Y₄GaPTe₂ (R3m) by ML-r2SCAN+rVV10 -> enthalpy of formation -1.46 eV per atom
Ca3Pt4In7 (Immm), (010) surface by an ML model of the study of adsorption in HSE06+D4 (starting from r2SCAN's structures) -> energy of adsorption of CO from the D4-corrected HSE06 hybrid functional -1.17 eV
amorphous Ge₄₅As₁₄Te₄₁ (at.%) by ML-r2SCAN+rVV10 (remark: a learned potential made the glass) -> density (d) 5.40 g/cm^3
Ac₄IrTe₃(131) (Cmmm) by ML-r²SCAN -> r2SCAN-calculated sulfur adsorption energy ΔE_S -2.67 eV